Estimates for ideal, clean interfaces

- WSi2 (001) covered by NbB2 (0001): ML-predicted r2SCAN+rVV10 ideal work of separation 4.88 J/m^2